These calculated values have been blurred a little, so none is exact.

Result for the Al0.25Ga0.75As/GaAs(001) interface, approximate HSE06 level, valence-band offset (Al0.25Ga0.75As minus GaAs): about -0.19 eV.
For the NiAl/Si(110) contact (remark: this method failed its lab check), approximate r²SCAN with HSE06 band edges gives the Schottky barrier height for holes as about 0.57 eV.
The short answer is that the approximate HSE06 charge-state transition level (−2/−3) referenced to the VBM for a titanium-on-hafnium substitution next to a barium-on-hafnium substitution in monoclinic hafnia is 4.5 eV.
If approximate r2SCAN is used for the Cu Σ9(221) grain boundary with O at interstitial site 1 (3× supercell), the resulting GB segregation energy E_seg per defect is about -1.0 eV.
For the silicon vacancy next to a phosphorus-on-silicon substitution in zircon (ZrSiO4) (remark: P_Si–v_Si can rearrange into a lower defect; v_Si(0) can rearrange into a lower defect; the host may rearrange around v_Si(0); v_Si can rearrange into a lower defect), we find the approximate HSE06 association energy (neutral defects, positive = bound) to be about 4.0 eV.
Method: approximate r²SCAN with hybrid band edges; property: hole injection barrier; structure: a-Al0.8Si0.2O1.6 on 1L WSe2 (remark: a learned potential made the glass; this method failed its lab check); value: 3.92 eV.
The approximate PBE0 data give the association energy ((Li(Zn)-Mg(Zn))^0 from Li(Zn)^0 + Mg(Zn)^0, positive = bound) for a magnesium-on-zinc substitution next to a lithium-on-zinc substitution in IGZO (P2/m, ordered mixed crystal) as about 0.18 eV.
For the amorphous Ti0.33(Si,Ge)0.67 contact to Si0.5Ge0.5 with Ge replaced by Al at film site 4 (neighbouring atoms 2 Ti, 3 Ge and 1 Si, sample 4), approximate HSE06 with spin–orbit coupling gives the electron Schottky barrier shift Δφ_Bn as about -0.1 eV.
